Task: estimate the ML-r²SCAN+rVV10 with HSE06 band edges result for KI(110) (Fm-3m) on top of RbYS2(0001) (R-3m), fit 2.
Answer: valence band offset E_v(KI) − E_v(RbYS2) -2.0 eV

Q: What does ML-r²SCAN give for the crystalline MoPtN2/a-Al2O3 interface (remark: a learned potential made the glass; this method failed a lab check)?
A: The effective metal work function is 4.5 eV.

Task: estimate the ML-r²SCAN+rVV10 result for rhombohedral MgSeO3·6H2O in #146.
Answer: elastic shear modulus 12 GPa

Task: estimate the ML-r²SCAN+rVV10 result for Bi2SeS2 in R-3m (temperature: 300).
Answer: κ_L (avg., isotopically pure, 300 K, r2SCAN-BTE) 2.4 W/(m K)

Task: estimate the ML-r²SCAN result for In2GeIr9 in P4/mmm.
Answer: plasma frequency 4.2 eV

Q: What does ML-r²SCAN+rVV10 give for bilayer TaRuTe4 (remark: this method failed a lab check)?
A: The work of separation W_sep is 0.36 J/m^2.

Task: estimate the ML-r²SCAN with HSE06's shift result for non-crystalline Ta19.9Hf10.26B0.93O63.4N5.51 (remark: a learned potential made the glass; this method failed a lab check).
Answer: predicted optical band gap E_g from the Tauc plot 4.2 eV

Q: What does ML-r²SCAN, quasi-harmonic to first order give for monoclinic Fr2KNa2F5 in #12?
A: The α_V/3 at 300 K (r2SCAN) is 30 10⁻⁶/K.

Q: What does ML-HSE06 give for zircon-type NdVO4 (remark: 4f levels left out)?
A: The predicted E_gap is 4.5 eV.

Task: estimate the ML-r²SCAN and HSE06 result for rhombohedral RbRhF6 in #148.
Answer: ion-clamped dielectric constant 2.5

Task: estimate the ML-HSE06 result for tetragonal Ag2ZnSnTe4 in #82.
Answer: heat of formation -0.3 eV atom⁻¹

Task: estimate the ML-HSE06 result for triclinic C10H12MnO4P in #2.
Answer: ion-clamped dielectric constant 2.8